ML estimates (not first-principles results):

1. C5H3AgBrNO3S (C2/c, no. 15): ML-r2SCAN+rVV10 K0 20.9 GPa
2. KH9C5N6O5 (Pmc2_1, no. 26): ML-r2SCAN+rVV10 K0 23.2 GPa
3. Sc2Ir2Br (C2/c): ML-DFT-r2SCAN K0 86 GPa
4. ordered Sr0.5Ca0.5UO4 (P2_1/m, no. 11): ML-DFT-r2SCAN K0 119 GPa
5. NdLa3Be4O10 (P1): ML-DFT-r2SCAN K0 154 GPa
6. germanium(IV) nitride (I-42m, no. 121): ML-DFT-r2SCAN K0 175 GPa
7. BaPt3Al2 (Pnnm, no. 58): ML-DFT-r2SCAN K0 109 GPa
8. V4BN2S (Pmmm, no. 47): ML-DFT-r2SCAN K0 214 GPa
9. Na2Hg2Br3Cl3 (P-3m1): ML-r2SCAN+rVV10 K0 18.4 GPa
10. AcCdSbS (Cm, no. 8): ML-r2SCAN+rVV10 K0 54 GPa
11. Ag2ZrF6 (P-62m, no. 189): ML-DFT-r2SCAN K0 93 GPa
12. Ba6Ga10Al2O23(O2) (P2_1, no. 4): ML-DFT-r2SCAN K0 83 GPa
13. MgHf3C4 (Cmmm, no. 65): ML-DFT-r2SCAN K0 208 GPa
14. HfBe2 (P6/mmm): ML-DFT-PBEsol K0 130 GPa
15. Ca2IrFeO5 (Ima2, no. 46): ML-r2SCAN+U K0 145 GPa
16. ordered Ba0.25Sr0.25Ca0.5Au (I4mm, no. 107): ML-DFT-r2SCAN K0 42.0 GPa
17. HfNb2C3 (I4_1/amd, no. 141): ML-DFT-r2SCAN K0 294 GPa
18. In4Ga3Al3O12N2 (P-6m2): ML-DFT-r2SCAN K0 201 GPa
19. ZrRhO4 (I41md): ML-DFT-r2SCAN K0 223 GPa
20. Zr12PtC8Bi8 (R-3m, no. 166): ML-DFT-r2SCAN K0 71 GPa
21. GdB6 (Pm-3m): ML-DFT-r2SCAN K0 177 GPa
22. La2Y2V6Co22Mo3 (C222, no. 21): ML-DFT-r2SCAN K0 153 GPa
23. Ac4Hg3O9 (P212121): ML-DFT-r2SCAN K0 75 GPa
24. BiInO2 (R-3m, no. 166): ML-r2SCAN+rVV10 K0 131 GPa